Ni(OH)₂ (Pnma) by ML-DFT (r2SCAN) → specific heat at constant volume at 298 K 0.778 J g⁻¹ K⁻¹
SrMo3O6(PO4)2 (P21/m) by ML-r²SCAN+U → specific heat at constant volume at 298 K 0.513 J g⁻¹ K⁻¹
NbAsO₄ (P2₁) by ML-DFT (r2SCAN) → specific heat at constant volume at 298 K 0.483 J g⁻¹ K⁻¹
calcium gallium antimonide (CaGaSb) (Cmcm) by ML-DFT (r2SCAN) → specific heat at constant volume at 298 K 0.309 J g⁻¹ K⁻¹
Nb₄Se₃I₄Br₄O₃ (P4mm) by ML-DFT (r2SCAN) → specific heat at constant volume at 298 K 0.275 J g⁻¹ K⁻¹
Na₃La₃TaAuS₉ (C2) by ML-r²SCAN+rVV10 → specific heat at constant volume at 298 K 0.341 J g⁻¹ K⁻¹
Zn3NiMnO6 (C2) by ML-r²SCAN+U → specific heat at constant volume at 298 K 0.515 J g⁻¹ K⁻¹
thallium gadolinium selenide (TlGdSe₂) (R3̄m) by ML-r²SCAN+rVV10 → specific heat at constant volume at 298 K 0.188 J g⁻¹ K⁻¹
MgF3 (C2/c) by ML-r²SCAN+U → specific heat at constant volume at 298 K 1.03 J g⁻¹ K⁻¹
CaSbF₅ (P1̄) by ML-r²SCAN+U → specific heat at constant volume at 298 K 0.593 J g⁻¹ K⁻¹
Y₂MgSiO₆ (P2₁/c) by ML-r²SCAN+U → specific heat at constant volume at 298 K 0.550 J g⁻¹ K⁻¹
yttrium iron molybdenum oxide (Y₁₇FeMo₆O₃₆) (P1) by ML-r²SCAN+U → specific heat at constant volume at 298 K 0.440 J g⁻¹ K⁻¹
Bi₂SbSe₃ (P3̄m1) by ML-DFT (r2SCAN) → specific heat at constant volume at 298 K 0.189 J g⁻¹ K⁻¹
Ce3AlCrS7 (P21) by ML-DFT (r2SCAN) → specific heat at constant volume at 298 K 0.384 J g⁻¹ K⁻¹
SrPtBi intermetallic (F4̄3m) by ML-r²SCAN+rVV10 → specific heat at constant volume at 298 K 0.150 J g⁻¹ K⁻¹
Ca2Al2SiO7 (P21) by ML-DFT (r2SCAN) → specific heat at constant volume at 298 K 0.749 J g⁻¹ K⁻¹
LaBO2Te (Cmc21) by ML-DFT (r2SCAN) → specific heat at constant volume at 298 K 0.298 J g⁻¹ K⁻¹
BaLa₆TiTe₂O₁₀ (P1̄) by ML-DFT (r2SCAN) → specific heat at constant volume at 298 K 0.303 J g⁻¹ K⁻¹
Mg(AsF6)F (P-1) by ML-DFT (r2SCAN) → specific heat at constant volume at 298 K 0.745 J g⁻¹ K⁻¹
TiNb₂Pt intermetallic (P4₂/mmc) by ML-DFT (r2SCAN) → specific heat at constant volume at 298 K 0.217 J g⁻¹ K⁻¹
orthorhombic YCoO₃ by ML-DFT (r2SCAN) → specific heat at constant volume at 298 K 0.477 J g⁻¹ K⁻¹
CdBi2S2O4F12 (P-1) by ML-r²SCAN+U+rVV10 → specific heat at constant volume at 298 K 0.457 J g⁻¹ K⁻¹
cadmium selenide (CdSe) (P6₃/mmc) by ML-DFT (r2SCAN) → specific heat at constant volume at 298 K 0.254 J g⁻¹ K⁻¹
copper gallium oxide (Cu₁₀Ga₄O₉) (P4₂/nmc) by ML-DFT (r2SCAN) → specific heat at constant volume at 298 K 0.449 J g⁻¹ K⁻¹
BaLuHO₂ (P3₂21) by ML-DFT (r2SCAN) → specific heat at constant volume at 298 K 0.270 J g⁻¹ K⁻¹
RbCr(SeO₄)₂ (P3̄) by ML-r²SCAN+U → specific heat at constant volume at 298 K 0.519 J g⁻¹ K⁻¹
Gd3Ta3Ga12Ge3O35 (P312) by ML-DFT (r2SCAN) → specific heat at constant volume at 298 K 0.399 J g⁻¹ K⁻¹
Nb₄ITe₄ (Pbam) by ML-r²SCAN+rVV10 → specific heat at constant volume at 298 K 0.210 J g⁻¹ K⁻¹
LaY5In3 (P63/mcm) by ML-DFT (r2SCAN) → specific heat at constant volume at 298 K 0.238 J g⁻¹ K⁻¹
rubidium sodium zinc phosphide (RbNaZn₂P₂) (P3̄m1) by ML-r²SCAN+rVV10 → specific heat at constant volume at 298 K 0.457 J g⁻¹ K⁻¹
Al₈FeCoCO₁₃ (P312) by ML-DFT (r2SCAN) → specific heat at constant volume at 298 K 0.717 J g⁻¹ K⁻¹
thallium gold fluoride (Tl₅AuF₄) (Cm) by ML-DFT (r2SCAN) → specific heat at constant volume at 298 K 0.188 J g⁻¹ K⁻¹